Calculated results with some random noise added

θ-Al2O3 [C2/m], (V(Al)–V(O)) defect complex
functional: approximate hybrid DFT (HSE06)
binding energy of the complex (positive if bound) for V(Al)′′ + V(O)^{••} -> (V(Al)-V(O))^{×}: 3.75 eV